Approximate values: calculated results with some random noise added.

For the energy of segregation to the interface from within Si0.75Ge0.25 for N substituting for Ge or Si at the Si0.75Ge0.25/Si(110) heterointerface (1.19×10¹⁴ cm⁻²) (remark: another sort of site lies lower; the alloy is an ordered stand-in), the approximate hybrid DFT (HSE06) value is 0.03 eV.
System: Sb substituting for Si in atomic plane 4 of the interface between amorphous Ti0.50(Si,Ge)0.50 and Si0.5Ge0.5 (site 1, coordinated by 1 Ge and 3 Si, sample 21); functional: approximate r2SCAN (VASP, relaxed, force limit: 0.015, k points: 4, spin orbit: False); dopant segregation energy referenced to the bulk: about -0.41 eV.
The migration barrier ΔEm in all three dimensions (upper limit) that approximate DFT (r2SCAN) assigns to diffusion of the Sn_Zn-v_Zn complex in wurtzite ZnO (q = 0) is about 1.43 eV.
The approximate hybrid DFT (HSE06) prediction for the (0/+) charge transition level below the CBM of Sn on Hf's site next to interstitial F in monoclinic HfO2 (P21/c) (remark: Sn_Hf–F_i(+1) can rearrange into a lower defect; Sn_Hf–F_i(+1) is lower with its parts further apart; Sn_Hf–F_i can rearrange into a lower defect) is about 4.67 eV.
Question: For interfacial Li_i in Si0.75Ge0.25/Si(001) (1.69×10¹⁴ cm⁻²) (remark: the alloy is an ordered stand-in), what is the energy of segregation to the interface from within Si0.75Ge0.25 in approximate DFT (r2SCAN)? Answer: 0.05 eV.
The predicted E_mig for 3D diffusion for helium interstitial migration in tetragonal SrTiO3 (q = 0), using approximate hybrid DFT (HSE06), is about 0.95 eV.
Checked the approximate r2SCAN (VASP, on a learned potential's structure, cutoff ev: 450, mesh ang: 32) segregation energy per defect for a Σ3 twist (110) grain boundary in Cu, second form, with S in hole 3 and its tight atom taken out and got -0.7 eV.
The approximate DFT (r2SCAN) energy for Si-site substitution in the sixth atomic plane of Si with respect to the main interfacial site for In substituting for Ge or Si at the Si0.5Ge0.5/Si(001) heterointerface (1.69×10¹⁴ cm⁻²) (remark: the alloy is an ordered stand-in) is about 0.21 eV.
The value we adopt for the approximate DFT (r2SCAN) metastable (2−/−) charge transition level above the VBM of Zr vacancy in ZrSiO4 (I41/amd) is 1.12 eV.
With exchange and correlation described by approximate DFT (r2SCAN), the solute segregation energy at the strongest trapping site for Al with Re in solid solution (550 K) is about -0.3 eV.
